Task: estimate the ML-DFT (r2SCAN) result for Cu₃InGa₇AlAs₆Te₆ (Pmm2).
Answer: energy of formation -0.40 eV per atom

Task: estimate the ML-r2SCAN with HSE06 band edges result for Cu vacancy in CuAlO2 (P63/mmc) (remark: further charges may be stable).
Answer: transition level above valence band (0/-1) 0.21 eV

Task: estimate the ML-r2SCAN+rVV10 result for LiCaV₃MoO₁₂ (C2/m).
Answer: hole mass 6.4 m_e

Task: estimate the ML-DFT (r2SCAN) result for the neutral Y vacancy in YPdIn (Cmmm) (yttrium-rich environment).
Answer: defect formation energy 2.92 eV